Estimates for ideal, clean interfaces

Calculations on BaCl$_2$ (100) with a RuB$_2$ (001) overlayer with ML-predicted r²SCAN+rVV10 (remark: this method failed a lab check: work of separation) yield a separation work of 0.89 J/m2.
Calculations on MgTe$_2$ (100) with a Sc$_3$InN (100) overlayer with ML-predicted r²SCAN+rVV10 (remark: this method failed a lab check: work of separation) yield a separation work of 2.73 J/m2.
With ML-predicted r²SCAN+rVV10, we obtain for TiB$_2$ (10$\bar{1}$2) with a Gd$_2$BiO$_2$ (001) overlayer a separation work of 2.72 J/m2.
Calculations on TiRu (100) with a NbRu (111) overlayer with ML-predicted r²SCAN+rVV10 yield a separation work of 4.84 J/m2.
Calculations on Cu$_2$SnTe$_3$ (101) with a LiGa (111) overlayer with ML-predicted r²SCAN+rVV10 yield a separation work of 1.3 J/m2.
Calculations on CaGe$_2$O$_5$ (10$\bar{1}$) with an Ag$_2$O$_3$ (010) overlayer with ML-predicted r²SCAN+rVV10 yield a separation work of 2.09 J/m2.
With ML-predicted r²SCAN+rVV10, we obtain for Pnma Ru2Si(001) on Pm-3m ThTe(110) a separation work of 3.54 J/m2.
Calculations on Fm-3m Pt(100) on R-3m Bi(0001) with ML-predicted r²SCAN+rVV10 yield a separation work of 2.5 J/m2.
Calculations on a Sc (0001) coating on TiSi (210) with ML-predicted r²SCAN+rVV10 (remark: this method has passed no lab check, and failed one on pairs that react) yield an ideal work of separation (W$_{sep}$) of 3.03 J/m2.
With ML-predicted r²SCAN+rVV10, we obtain for TbAs (100) with an YB$_6$ (111) overlayer a separation work of 1.1 J/m2.
With ML-predicted r²SCAN+rVV10, we obtain for BaSiO$_3$ (001) with a Ca$_4$Sb$_2$O (001) overlayer a separation work of 0.97 J/m2.
With ML-predicted r²SCAN+rVV10, we obtain for I-4 Zr3Te(110) on P6/mmm NbAu2(10-11) a separation work of 3.8 J/m2.
Calculations on Tc (10$\bar{1}$0) with a TaB (010) overlayer with ML-predicted r²SCAN+rVV10 yield a separation work of 5.61 J/m2.
Calculations on TaB$_2$ (10$\bar{1}$2) with a WC (11$\bar{2}$0) overlayer with ML-predicted r²SCAN+rVV10 yield a separation work of 3.84 J/m2.
Calculations on Li$_3$Sb (111) with a tetragonal YSi$_2$ (001) overlayer with ML-predicted r²SCAN+rVV10 (remark: this method failed a lab check: work of separation) yield a separation work of 1 J/m2.
Calculations on PtSb (10$\bar{1}$0) with an Ag (100) overlayer with ML-predicted r²SCAN+rVV10 yield a separation work of 1.4 J/m2.
With ML-predicted r²SCAN+rVV10, we obtain for BaF$_2$ (110) with a TiSi (110) overlayer (remark: this method failed a lab check: work of separation) a separation work of 0.72 J/m2.
Calculations on Fm-3m Cu(110) on P6/mmm HfB2(10-11) with ML-predicted r²SCAN+rVV10 yield a separation work of 3.41 J/m2.
With ML-predicted r²SCAN+rVV10, we obtain for IrO$_2$ (110) with a SrHg (100) overlayer a separation work of 3.41 J/m2.
Calculations on P63/mmc Ta4AlC3(0001) on P-3m1 Li2CeP2(0001) with ML-predicted r²SCAN+rVV10 (remark: this method failed a lab check: work of separation) yield a separation work of 2.07 J/m2.
With ML-predicted r²SCAN+rVV10, we obtain for C2/m Ni3Sn4(100) on R-3m Sr2NI(0001) (remark: this method failed a lab check: work of separation) a separation work of 0.63 J/m2.
With ML-predicted r²SCAN+rVV10, we obtain for Immm Ti3B4(001) on Fm-3m Pt(110) a separation work of 5.72 J/m2.
Calculations on Ag$_2$GeS$_3$ (100) with a ZrS$_2$ (0001) overlayer with ML-predicted r²SCAN+rVV10 yield a separation work of 0.26 J/m2.
Calculations on CuAl (11$\bar{2}$) with a TaB$_2$ (10$\bar{1}$1) overlayer with ML-predicted r²SCAN+rVV10 yield a separation work of 2.61 J/m2.
With ML-predicted r²SCAN+rVV10, we obtain for Ti$_3$AlN (110) with a Ta (110) overlayer a separation work of 4.43 J/m2.
Calculations on BaZnF$_4$ (010) with a Ba$_2$SnO$_4$ (001) overlayer with ML-predicted r²SCAN+rVV10 yield a separation work of 0.68 J/m2.
Calculations on a Be (0001) coating on Sr-terminated SrSnO$_3$ (010) with ML-predicted r²SCAN+rVV10 (remark: this method failed a lab check: a work of adhesion's change between two substrates) yield an ideal work of separation (W$_{sep}$) of 0.99 J/m2.
With ML-predicted r²SCAN+rVV10, we obtain for In$_2$O$_3$ (110) with a ScAlO$_3$ (100) overlayer a separation work of 2 J/m2.
With ML-predicted r²SCAN+rVV10, we obtain for Fd-3m YIr2(100) on Pm-3m NdCd(100) a separation work of 4.05 J/m2.
Calculations on Na$_2$O (111) with a GaP (111)B overlayer with ML-predicted r²SCAN+rVV10 yield a separation work of 1.27 J/m2.
Calculations on PtSn$_2$ (111) with a CaAg (010) overlayer with ML-predicted r²SCAN+rVV10 yield a separation work of 1.69 J/m2.
With ML-predicted r²SCAN+rVV10, we obtain for LaRu$_2$ (100) with a LuPd (100) overlayer a separation work of 3.32 J/m2.